Estimates for ideal, clean interfaces

Task: estimate the ML-estimated r2SCAN+rVV10 result for rhombohedral B6As(01-12) on an orthorhombic Ag2SeO4(001) substrate.
Answer: interfacial work of separation 2.9 J/m²

Task: estimate the ML-estimated r2SCAN+rVV10 result for tetragonal Sr4P2O(110) on a monoclinic PrNbO4(22-1) substrate.
Answer: interfacial work of separation 0.7 J/m²